Formula; Space group; Theory; Phonon-limited resistivity at 300 K [μΩ cm]
Ag5Ca2N; R-3m, rhombohedral; ML-DFT-PBEsol; 13.4
SmPd2As2; P4/nmm, tetragonal; ML-DFT (r2SCAN); 45.6